Machine-learning estimates, not calculations

With ML-r²SCAN+rVV10, we obtain for a fcc Co(100)/α-CdP₂(100) junction (remark: this method failed a lab check: work of separation) a work of separation of 2.57 J/m².
Calculations on a tetragonal K₂PdCl₄(001)/ε-ZnO₂H₂(001) junction with ML-r²SCAN+rVV10 yield a work of separation of 0.47 J/m².
Calculations on a cubic DyH₂(111)/hexagonal Sc₂O₂S(0001) junction with ML-r²SCAN+rVV10 (remark: this method failed a lab check: work of separation) yield a work of separation of 1.7 J/m².
Calculations on an orthorhombic Ni₃B(011)/monazite NdPO₄(010) junction with ML-r²SCAN+rVV10 (remark: this method failed a lab check: work of separation) yield a work of separation of 1.15 J/m².
Calculations on a fcc Pd(111)/rhombohedral SrNiF₆(11-20) junction with ML-r²SCAN+rVV10 (remark: this method failed a lab check: work of separation) yield a work of separation of 1.35 J/m².
Calculations on Sb(0001) on ScN(001) (rock salt structure) with ML-r²SCAN+rVV10 (remark: this method failed its lab check) yield a work of separation of 0.53 J/m².
Calculations on P4/nmm WO3(001) on C2/m Ca3V2O8(100) with ML-r²SCAN+rVV10 yield a work of separation of 0.63 J/m².
With ML-r²SCAN+rVV10, we obtain for R-3m HgIn(10-14) on Cmcm V2B3(010) a work of separation of 2.78 J/m².
With ML-r²SCAN+rVV10, we obtain for R-3m B6P(0001) on Fm-3m GeTe(100) a work of separation of 2.25 J/m².
With ML-r²SCAN+rVV10, we obtain for a tetragonal Zn₃P₂(001)/cubic Cu₃NbSe₄(100) junction a work of separation of 0.85 J/m².
With ML-r²SCAN+rVV10, we obtain for an orthorhombic ZrGe₂(021)/tetragonal Cs₂HgO₂(101) junction (remark: this method failed a lab check: work of separation) a work of separation of 0.43 J/m².
With ML-r²SCAN+rVV10, we obtain for a trigonal MgAl₂C₂(0001)/cubic BeS(111)B junction a work of separation of 1.67 J/m².